# Estimates from a network trained on simulations for known or invented materials

Q: What does ML-HSE06 hybrid DFT give for H7C5NO2 [C2, #5]?
A: The estimated band gap is 4.9 eV.